Estimates from a network trained on simulations for real and hypothetical materials (not first-principles results):

Formula  Symmetry  System  Theory  VBM depth below vacuum [eV]
zinc germanium arsenide (ZnGeAs2)  I-42d  (102) slab, from the bulk band edges  ML-HSE06  5.2
LaBiPbO5  P1  (01-1) slab, from the bulk band edges  ML-HSE06  6.1
Mg5Al6O14  R3  (01-12) slab, from the bulk band edges  ML-r²SCAN  6.5
Li3PO4  Pnma  (103) surface, from the bulk band edges  ML-HSE06  7.3
sulfurous dichloride (SOCl2)  P21/c  (110) slab, from the bulk band edges  ML-r²SCAN  7.6
Sb3AsS6  P21/m  (10-1) surface, from the bulk band edges  ML-r2SCAN+rVV10  5.3
AuWO4  C2/m  (100) surface, from the bulk band edges  ML-r2SCAN+U  6.5
Cs2TeBr6  Fm-3m  (111) surface, from the bulk band edges  ML-r2SCAN+rVV10  6.1
Ba2MnO3  C2/c  (10-1) slab, from the bulk band edges  ML-r2SCAN+U  2.7
C12H26O2  P21/c  (100) slab, from the bulk band edges  ML-HSE06  6.4
BaBiAlS4  C2/m  (100) slab, from the bulk band edges  ML-HSE06  6.0
Bi3VO7  P-1  (111) surface, from the bulk band edges  ML-HSE06  6.5
GeSnS3  P21/c  (102) surface, from the bulk band edges  ML-r2SCAN+rVV10  5.5
magnesium niobate (MgNb2O6)  Pbcn  (110) slab, from the bulk band edges  ML-r²SCAN  7.7
Tl2HgS2  P-1  (10-1) surface, from the bulk band edges  ML-HSE06  4.8
BaYAgSe2S  Cmcm  (001) slab, from the bulk band edges  ML-HSE06  4.9
Se2F  P1  (1-10) slab, from the bulk band edges  ML-HSE06  6.2
PbSc2Se4  Fd-3m  (110) slab, from the bulk band edges  ML-HSE06  5.5
BaZnMoF7  P21/c  (100) surface, from the bulk band edges  ML-HSE06  6.6
barium diselenite (BaSe2O5)  P21/c  (100) slab, from the bulk band edges  ML-HSE06  7.1
AgPdF5  C2/c  (11-1) surface, from the bulk band edges  ML-r²SCAN  7.5
CsMn8GaGeSe4  P4/mmm  (112) slab, from the bulk band edges  ML-r2SCAN+rVV10  4.3
Sr4GdBiO8  P2/m  (111) slab, from the bulk band edges  ML-HSE06  5.7
KCaBiCl6  P-31c  (0001) surface, from the bulk band edges  ML-HSE06  7.5
La3TaF6  P-1  (010) slab, from the bulk band edges  ML-r2SCAN+U  3.0
vanadium diiodide (VI2)  P-3m1  (0001) slab, from the bulk band edges  ML-r2SCAN+U+rVV10  5.8
As2GeS4  R-3m  (0001) slab, from the bulk band edges  ML-r2SCAN+rVV10  5.6
CsIn3F10  Pmma  (100) slab, from the bulk band edges  ML-r²SCAN  9.3
BaSr3Si2  Pmc21  (100) slab, from the bulk band edges  ML-r²SCAN  2.1
Li6SiGeS4  P21  (100) slab, from the bulk band edges  ML-r2SCAN+rVV10  4.2
SrLaAuTe3  Cmcm  (001) slab, from the bulk band edges  ML-r2SCAN+rVV10  5.0
Sr3TeO4Br2  Amm2  (111) surface, from the bulk band edges  ML-HSE06  6.1